# Approximate values from a learned model for possibly hypothetical materials (not first-principles results)

Task: estimate the ML-r2SCAN+rVV10 result for cubic MgS (100)/tetragonal Ca4Sb2O (001) (remark: this method failed a lab check).
Answer: interfacial work of separation 0.58 J m-2

Q: What does ML-r2SCAN+rVV10 give for amorphous Y95Al5 oxynitride with 48% N (remark: a learned potential made the glass)?
A: The gravimetric density is 4.95 g cm⁻³.

Task: estimate the ML model of a dielectric-dependent hybrid with spin–orbit coupling result for the junction between β-Al0.25In0.25Ga1.5O3 and β-Al1.5Ga0.5O3, pseudomorphic on β-Ga2O3(010) (remark: this method failed a lab check).
Answer: conduction-band offset (second layer minus the first layer) 1.47 eV

Q: What does ML-DFT (r2SCAN) give for the (100) surface of CuHg2FeSe4 (I-4) (from the bulk band edges)?
A: The IP is 5.42 eV.

Q: What does ML-r2SCAN+rVV10 give for amorphous Ba46Zr43Tc6Sr5 oxide (remark: a learned potential made the glass)?
A: The gravimetric density is 5.27 g cm⁻³.

Task: estimate the ML-DFT (r2SCAN) result for AuGaLaPt (R3m, no. 160).
Answer: shear elastic modulus 29.7 GPa

Task: estimate the ML-r2SCAN+rVV10 result for trigonal Sb2Te (0001)/C15 MgCu2 (111) (remark: this method failed a lab check).
Answer: interfacial work of separation 1.43 J m-2

Q: What does ML-DFT (r2SCAN) give for Sc3RuC4 on top of CdSe (10-10)?
A: The interfacial energy is -0.91 J m-2.